{"formula": "amorphous HfSrOxNy (Hf:Sr = 76:24, O:N = 67:33)", "xc": "ML-r2SCAN", "remark": "a learned potential made the glass", "static k value": 19.1}
{"formula": "amorphous Si–N–H (73 at.% Si, 22 at.% N and 5 at.% H, 2.569 g/cc)", "xc": "ML-r²SCAN+rVV10", "remark": "a learned potential made the glass", "Young's modulus of elasticity [GPa]": 142}